Y2Rh3Sn5 (#72), neutral vacancy on the Y sublattice, Y-rich / ML-r2SCAN / E_form: 3.33 eV
(110) Sc8Ga3Ni8Au surface (#71) / ML-r2SCAN / WF: 3.59 eV